Within ML-r²SCAN+U, Mg₂TaF₈ [P3̄m1] is found to have a formation energy from the elements of -3.59 eV per atom.
Within ML-r²SCAN, BaLa5In3 [P63/mcm] is found to have a formation energy from the elements of -0.47 eV per atom.
Sc₂UNi₂Sn₃Pd [P1] was studied in ML-PBEsol, where its bulk resistivity at room temperature equals 101 uOhm cm.
Within ML-r²SCAN+rVV10, cubic VH₂(111)/rhombohedral MoS₂(0001) (remark: this method failed a lab check) is found to have a work of separation of 0.49 J/m^2.
K₃NdAs₂Se₈ [P1̄] was studied in ML-r²SCAN+rVV10 (remark: without LO-TO splitting), where its highest-frequency Γ mode without LO–TO splitting equals 307 cm^-1.
A neutral O vacancy (V_O) in Pb₃In₄O₁₂ [P1̄] (O-rich) was studied in ML-r²SCAN, where its formation energy equals 1.23 eV.
Eu₂(C₂O₄)(HPO₃)₂·4H₂O [P1̄] was studied in ML-r²SCAN (remark: without LO-TO splitting), where its highest-frequency Γ mode without LO–TO splitting equals 3678 cm^-1.
cubic Lu₂O₃(110) deposited on tetragonal MnF₂(110) was studied in ML-r²SCAN+rVV10 with HSE06 band edges, where its band offset VBM(Lu₂O₃) − VBM(MnF₂) equals -0.35 eV.
A (100) slab of Sr₅Ge₂O₁₃ [Pbam] was studied in ML-r²SCAN, where its VBM depth below vacuum equals 4.76 eV.
Within ML-r²SCAN, Li₆ZnBi₂B₁₂O₂₆ [Pmn2₁] (remark: without LO-TO splitting) is found to have a highest-frequency Γ mode without LO–TO splitting of 1401 cm^-1.
Tb₃SbO₇ [Cmcm] was studied in ML-r²SCAN, where its static dielectric constant ε_0 equals 27.1.
glassy Y₂₃.₄Si₁₇.₇O₃₆N₂₃ was studied in an ML model of a learned potential, where its mass density equals 4.35 g/cm³.
Within ML-r²SCAN with HSE06 band edges, a Se dopant on a S site (Se_S) in Ag₂HgSiS₄ [Pmn2₁] (in the growth that favours it most) (remark: further charges may be stable) is found to have a defect formation energy with E_F halfway between the VBM and CBM of 0.03 eV.
I4/m Nb5Se4(110) on Pnna GeAsSe(001) was studied in ML-r²SCAN+rVV10 (remark: this method failed a lab check), where its work of separation equals 0.51 J/m^2.
Al and Cu on each other's sites in Li2Al6CuAg3S12 [C2] (charge: 0) was studied in ML-r²SCAN+rVV10, where its formation energy of a close antisite pair equals 1.04 eV.
Within ML-r²SCAN+rVV10 with HSE06 band edges, Fe(110) on Zr-ended CaZrO3(010) (orthorhombic perovskite structure) is found to have an n-type Schottky barrier of 2.04 eV.